Predictions of a model fitted to DFT (not first-principles results):

Formula  Functional  Remark  Effective work function of the metal on the dielectric [eV]
crystalline Ta3TiN4 on amorphous HfSiO4  ML-r²SCAN  a learned potential made the glass; this method failed a lab check  5.13
crystalline HfAlN2 in contact with a-SiO2  ML-r²SCAN  a learned potential made the glass; this method failed a lab check  3.41
crystalline WZr in contact with a-ZrO2  ML-r²SCAN  a learned potential made the glass; this method failed a lab check  3.65
LaCa in contact with a-HfO2  ML-r²SCAN  a learned potential made the glass; this method failed a lab check  3.24
Sr3Ti in contact with a-HfO2  ML-r²SCAN  a learned potential made the glass; this method failed a lab check  3.25
InAg in contact with a-HfSiO4  ML-r²SCAN  a learned potential made the glass; this method failed a lab check  4.17
IrY in contact with a-ZrO2, interfacial oxygen 7 nm⁻²  ML-r²SCAN  a learned potential made the glass; this method failed a lab check  3.76
Hf3Sn on amorphous Al2O3  ML-r²SCAN  a learned potential made the glass; this method failed a lab check  3.79
Ta3Mo in contact with a-Al2O3  ML-r²SCAN  a learned potential made the glass; this method failed a lab check  3.90
CaSi in contact with a-ZrO2  ML-r²SCAN  a learned potential made the glass; this method failed a lab check  3.56
crystalline Ag3Ti in contact with a-HfSiO4, interfacial oxygen 4.5 nm⁻²  ML-r²SCAN  a learned potential made the glass; this method failed a lab check  4.78
BeTa on amorphous HfO2  ML-r²SCAN  a learned potential made the glass; this method failed a lab check  3.68
crystalline TaZrN2 in contact with a-HfO2  ML-r²SCAN  a learned potential made the glass; this method failed a lab check  4.29
LaPt on amorphous SiO2  ML-r²SCAN  a learned potential made the glass; this method failed a lab check  3.07
crystalline Rh3Pt in contact with a-Al2O3, interfacial oxygen 7 nm⁻²  ML-r²SCAN  a learned potential made the glass; this method failed a lab check  6.49
Au3Sr on amorphous HfSiO4  ML-r²SCAN  a learned potential made the glass; this method failed a lab check  3.79
CoIn on amorphous Al2O3  ML-r²SCAN  a learned potential made the glass; this method failed a lab check  4.07
crystalline Ni3Pt on amorphous Al2O3  ML-r²SCAN  a learned potential made the glass; this method failed a lab check  5.00
Ni3Ga in contact with a-HfO2, interfacial oxygen 2 nm⁻²  ML-r²SCAN  a learned potential made the glass; this method failed a lab check  4.62
Ir3Mo in contact with a-HfO2, interfacial oxygen 4.5 nm⁻²  ML-r²SCAN  a learned potential made the glass; this method failed a lab check  5.13
crystalline HfMoC2 in contact with a-SiO2  ML-r²SCAN  a learned potential made the glass; this method failed a lab check  3.94
V3Ti in contact with a-ZrO2  ML-r²SCAN  a learned potential made the glass; this method failed a lab check  3.85
CoNi in contact with a-ZrO2  ML-r²SCAN  a learned potential made the glass; this method failed a lab check  4.39
Ta3Nb in contact with a-SiO2  ML-r²SCAN  a learned potential made the glass; this method failed a lab check  4.00
TiN on amorphous ZrO2 with 4.5 O/nm² between them  ML-r²SCAN  a learned potential made the glass; this method failed a lab check  4.55
Ga3Mg in contact with a-SiO2  ML-r²SCAN  a learned potential made the glass; this method failed a lab check  3.63
crystalline TaWN2 in contact with a-HfO2  ML-r²SCAN  a learned potential made the glass; this method failed a lab check  4.60
Pt3Pb in contact with a-Al2O3, interfacial oxygen 4.5 nm⁻²  ML-r²SCAN  a learned potential made the glass; this method failed a lab check  5.67
crystalline V3WN4 in contact with a-Al2O3  ML-r²SCAN  a learned potential made the glass; this method failed a lab check  3.74
Sb3W in contact with a-HfO2  ML-r²SCAN  a learned potential made the glass; this method failed a lab check  4.66
V3Ru in contact with a-HfSiO4  ML-r²SCAN  a learned potential made the glass; this method failed a lab check  4.16
crystalline Ta3MoN4 in contact with a-HfO2  ML-r²SCAN  a learned potential made the glass; this method failed a lab check  4.76